{"compound": "orthorhombic Na2MgCl4", "space_group": "Pnma", "method": "ML-HSE06", "estimated energy gap including spin-orbit interaction [eV]": 6.48}
{"compound": "orthorhombic Mn3Pt2Sn", "space_group": "Cmmm", "method": "ML-r2SCAN", "estimated energy gap including spin-orbit interaction [eV]": 0.00}
{"compound": "monoclinic C12H30N2O14", "space_group": "Pm", "method": "ML-HSE06", "estimated energy gap including spin-orbit interaction [eV]": 6.52}
{"compound": "tetragonal Sc4AsO3", "space_group": "I4/mmm", "method": "ML-r2SCAN+rVV10", "estimated energy gap including spin-orbit interaction [eV]": 0.02}